{"formula": "InP/In0.0625Al0.5625Ga0.375Sb heterojunction, pseudomorphic on In0.875Al0.125As(001)", "xc": "ML-HSE06+SOC", "remark": "this method failed a lab check", "conduction band offset of the second layer with respect to the first layer [eV]": 0.85}
{"formula": "Ga0.375Al0.625As/GaP0.1875As0.8125 heterojunction, pseudomorphic on In0.25Ga0.75As(001)", "xc": "ML-HSE06+SOC", "remark": "this method failed a lab check", "conduction band offset of the second layer with respect to the first layer [eV]": -0.31}
{"formula": "Al0.9375Ga0.0625As0.625P0.375/GaAs0.0625P0.9375 on GaAs(001)", "xc": "ML-HSE06+SOC", "remark": "this method failed a lab check", "conduction band offset of the second layer with respect to the first layer [eV]": 0.08}
{"formula": "In0.125Ga0.875As0.125Sb0.875/Ga0.0625In0.9375As heterojunction, pseudomorphic on InP(001)", "xc": "ML-HSE06+SOC", "remark": "this method failed a lab check", "conduction band offset of the second layer with respect to the first layer [eV]": -0.85}
{"formula": "Si0.75Ge0.25/Si0.34375Ge0.65625 on Si(110)", "xc": "ML-HSE06+SOC", "remark": "this method failed a lab check", "conduction band offset of the second layer with respect to the first layer [eV]": 0.07}
{"formula": "Ga0.5Al0.5As/Ga0.875In0.125As heterojunction, pseudomorphic on In0.375Ga0.625As(001)", "xc": "ML-HSE06+SOC", "remark": "this method failed a lab check", "conduction band offset of the second layer with respect to the first layer [eV]": -0.59}
{"formula": "ZnSe0.3125Te0.6875/In0.3125Ga0.6875As0.125P0.875 on ZnSe(110)", "xc": "ML-HSE06+SOC", "remark": "this method failed a lab check", "conduction band offset of the second layer with respect to the first layer [eV]": -0.30}
{"formula": "GaSb/In0.4375Al0.4375Ga0.125As heterojunction, pseudomorphic on InAs0.9375Sb0.0625(001)", "xc": "ML-HSE06+SOC", "remark": "this method failed a lab check", "conduction band offset of the second layer with respect to the first layer [eV]": -0.39}